Task: estimate the ML-r²SCAN+rVV10 result for a (100) slab of NaTiO(AsO$_{4}$) (P2$_{1}$/c, #14).
Answer: ionization energy 7.59 eV